Estimated by a model fitted to DFT

Compound	Space group	System	Theory	Remark	Result
α-Al2O3	-	Zn at a site normally held by Al immediately neighbouring a single Sr atom replacing Al	surrogate HSE06	shallow levels aren't counted	ε(+2/+1) referenced to the valence band edge 0.41 eV
3C-SiC	-	Be at a C site next to Ge on the Si site	ML-predicted HSE06	-	binding energy with pair and constituents neutral 0.42 eV
NiSi	Pnma	Ba_Ni with a neighbouring V_Ni, orthorhombic	ML-estimated r2SCAN	-	diffusion barrier 2.62 eV
silicon	-	Br_i, q = -1	estimated r2SCAN	-	migration barrier 1.18 eV
α-quartz SiO2	-	substitutional C on the Si site and a single Br atom replacing O side by side	estimated HSE06	-	association energy for Br_O(-1) + C_Si(0) → Br_O–C_Si(-1) 1.87 eV
rutile GeO2	-	nearest-neighbor pair of a chromium atom at an interstitial site and a V_Ge vacancy	estimated HSE06	-	defect-pair binding energy for v_Ge(-4) + Cr_i(+2) → v_Ge–Cr_i(-2) 5.46 eV
zinc-blende ZnTe	-	Ge_Zn-F_i complex	estimated HSE06	-	binding energy (positive if they attract) (Ge_Zn(+2) + F_i(-1) → Ge_Zn–F_i(+1)) 0.86 eV
ZrO2	-	N in interstitial configuration in charge state +1, monoclinic	surrogate HSE06	-	migration barrier 2.53 eV